{"formula": "InₓAl₁₋ₓP (x = 0.0625)/InₓGa₁₋ₓP (x = 0.1875) on a (110) GaAs substrate", "xc": "ML-HSE06 + SOC", "remark": "this method failed a lab check", "conduction band offset ΔE_c (positive if lower in In₀.₀₆₂₅Al₀.₉₃₇₅P) [eV]": 0.31}